Neural-network predictions for real and hypothetical materials (not simulated directly)

tetragonal Ta2B(211)/trigonal Hf2N2S(0001) was studied in ML-r2SCAN+rVV10 (remark: this method failed a lab check), where its separation work equals 2.85 J/m^2.